Compound & Theory & Remark & Predicted Tauc gap [eV] \\
\hline
amorphous boron zirconium niobium oxynitride (Zr/(B+Zr+Nb) = 0.28, Nb/(B+Zr+Nb) = 0.17, N/(N+O) = 0.48) & ML-r2SCAN with HSE06's shift & a learned potential made the glass; this method failed a lab check & 3.2 \\
a-Ag$_{0.07}$Te$_{0.49}$Se$_{0.44}$ & ML-r2SCAN with HSE06's shift & a learned potential made the glass; this method failed a lab check & 0.5 \\
a-B$_{0.5}$Si$_{0.38}$Zr$_{0.12}$O$_{1.75}$ & ML-r2SCAN with HSE06's shift & a learned potential made the glass; this method failed a lab check & 6.2 \\
amorphous As31Sb25Te44 & ML-r2SCAN with HSE06's shift & a learned potential made the glass; this method failed a lab check & 0.6 \\
amorphous Si73Ge16Ba11 oxide & ML-r2SCAN with HSE06's shift & a learned potential made the glass; this method failed a lab check & 5.9 \\
a-Si$_{0.34}$Hf$_{0.33}$Al$_{0.33}$O$_{1.835}$ & ML-r2SCAN with HSE06's shift & a learned potential made the glass; this method failed a lab check & 6.0 \\
amorphous Co49Si39Zr12 oxide & ML-r2SCAN with HSE06's shift & a learned potential made the glass; this method failed a lab check & 4.3 \\
amorphous Al49Si35Ti16 oxide & ML-r2SCAN with HSE06's shift & a learned potential made the glass; this method failed a lab check & 4.4 \\
a-Ge$_{0.46}$Sb$_{0.12}$Se$_{0.42}$ & ML-r2SCAN with HSE06's shift & a learned potential made the glass; this method failed a lab check & 0.6 \\
amorphous hafnium aluminum zirconium oxynitride (Al/(Hf+Al+Zr) = 0.27, Zr/(Hf+Al+Zr) = 0.21, N/(N+O) = 0.15) & ML-r2SCAN with HSE06's shift & a learned potential made the glass; this method failed a lab check & 4.1 \\
amorphous Ti57Hf37Ta6 oxide & ML-r2SCAN with HSE06's shift & a learned potential made the glass; this method failed a lab check & 4.2 \\
amorphous lanthanum silicon oxynitride (Si/(La+Si) = 0.44, N/(N+O) = 0.35) & ML-r2SCAN with HSE06's shift & a learned potential made the glass; this method failed a lab check & 3.9 \\
a-Ta$_{0.53}$Ga$_{0.47}$O$_{2.03}$ & ML-r2SCAN with HSE06's shift & a learned potential made the glass; this method failed a lab check & 4.9 \\
a-Nb$_{0.77}$La$_{0.23}$O$_{2.27}$ & ML-r2SCAN with HSE06's shift & a learned potential made the glass; this method failed a lab check & 4.3 \\
a-Hf$_{0.58}$Ta$_{0.19}$Mg$_{0.15}$Al$_{0.08}$O$_{1.905}$ & ML-r2SCAN with HSE06's shift & a learned potential made the glass; this method failed a lab check & 5.1 \\
a-Ge$_{0.3}$Sb$_{0.26}$Te$_{0.17}$Se$_{0.27}$ & ML-r2SCAN with HSE06's shift & a learned potential made the glass; this method failed a lab check & 0.5 \\